Estimates, from a fitted model

# ML-estimated energy gap [eV]; ML-estimated highest phonon frequency [cm⁻¹]; ML-estimated Debye temperature [K]
Mn₁.₉₅Zn₀.₀₅O is 1.6, 490, 440
Fe₀.₉Ni₀.₁Te₂ is 0.14, 270, 300
ZnAg₂GeS₄ is 2.5, 390, 250
Ba0.15Pb0.85O is 2.4, 510, 170
Be₂(YO₃)(OH)·H₂O is 6.3, 2700, 610
AgBiO₂ is 2.1, 580, 190
TiYCuS₃ is 0.8, 360, 340
RuPO is 1.5, 690, 630
Tl₃V₂AgS₁₂ is 1.3, 530, 180
Mg0.3Fe0.7SiN2 is 2.7, 970, 720
SrMn₂O₅ is 1.6, 700, 470
Nb2Ta2GaSe8 is 0.06, 330, 240
KCd₄Ga₅S₁₂ is 2.9, 390, 240
Cs₂Pd₀.₀₄Pt₀.₉₆I₆ is 1.2, 190, 100
LaBrI (space group No. 156) is 1.5, 190, 140
Y₃InS₆ is 2.3, 360, 290